Estimated by a model fitted to DFT

Crystal	Space group	Case	Functional	Result
ZnTe	F-43m	single Hf atom replacing Zn and the Mo_Zn substitutional defect side by side	surrogate HSE06	binding energy associated with Hf_Zn(0) + Mo_Zn(0) → Hf_Zn–Mo_Zn(0) 0.33 eV
bixbyite Sc2O3	-	nearest-neighbor pair of a missing oxygen atom and aluminum substituting for scandium	estimated HSE06	fixed-charge binding energy for Al_Sc(0) + v_O(+2) → Al_Sc–v_O(+2) 0.66 eV
monoclinic HfO2	-	Br(i) in charge state +3	ML-r2SCAN	hopping barrier for long-range diffusion 2.27 eV
theta-Al2O3	-	La at a site normally held by Al and Mg at a site normally held by Al side by side	ML-estimated HSE06	binding energy (positive if they attract) (La_Al(0) + Mg_Al(-1) → La_Al–Mg_Al(-1)) 0.09 eV
HfZrO4	Pc	complex of a La_Hf substitution and rhenium on the hafnium site, an ordered alloy	surrogate HSE06	energy gain upon La_Hf(-1) + Re_Hf(+2) → La_Hf–Re_Hf(+1) 0.49 eV
monoclinic ZrO2	-	nearest-neighbor pair of a La atom occupying a Zr site and a Fe atom occupying a Zr site	ML-HSE06	binding energy of the complex formed via Fe_Zr(+1) + La_Zr(-1) → Fe_Zr–La_Zr(0) 0.74 eV
silicon	-	extra Cr atom between lattice sites and As substituting for Si on neighbouring sites	ML-predicted HSE06	energy lowering upon pairing, As_Si(+1) + Cr_i(0) → As_Si–Cr_i(+1) 0.11 eV
β-Si3N4	-	aluminum at a silicon site beside an aluminum atom occupying a silicon site	ML-estimated HSE06	complex binding energy, Al_Si(-1) + Al_Si(0) → Al_Si–Al_Si(-1) 0.24 eV
TiO2	I41/amd	Pd(i), q = 0, anatase	estimated r2SCAN	hopping barrier for long-range diffusion 0.92 eV
4H-SiC	P63mc	N_Si-P_Si pair	estimated HSE06	binding energy (positive if they attract) (N_Si(+1) + P_Si(+1) → N_Si–P_Si(+2)) -0.35 eV
MgO	-	As_i(+1), rock-salt	ML-r2SCAN	migration barrier 0.95 eV
ZnSe	F-43m	Cu_Zn bound to a nearest-neighbour Zn vacancy in the -1 charge state, zinc-blende	estimated r2SCAN	hopping barrier for long-range diffusion 1.42 eV